Estimates for ideal, clean interfaces

Formula, Method, Remark, Work of separation [J/m²]
Pm-3m MgAu(110) on F-43m CdS(110), estimated r2SCAN+rVV10, this method failed a lab check: work of separation, 1
tetragonal SnO2(100)/Nowotny–Juza LiZnN(100) stack, estimated r2SCAN+rVV10, -, 1.1
Pm-3m CoGa(110) on I-42m Cu2CdSiTe4(001), estimated r2SCAN+rVV10, this method failed a lab check: work of separation, 1
tetragonal CuAl2(211)/rhombohedral CdCl2(0001) stack, estimated r2SCAN+rVV10, this method failed a lab check: work of separation, 0.3